Machine-learning estimates (not first-principles results)

ML-r2SCANh gives ZnGa$_{2}$GeN$_{4}$ (No. 26) a predicted band gap of 2.93 eV.